{"compound": "amorphous Y45Si39Zr16 oxide", "method": "ML-r²SCAN with HSE06's shift", "remark": "a learned potential made the glass; this method failed a lab check", "predicted Tauc band gap [eV]": 5.73}
{"compound": "amorphous B0.54Ga0.33Si0.13O1.56", "method": "ML-r²SCAN with HSE06's shift", "remark": "a learned potential made the glass; this method failed a lab check", "predicted Tauc band gap [eV]": 5.42}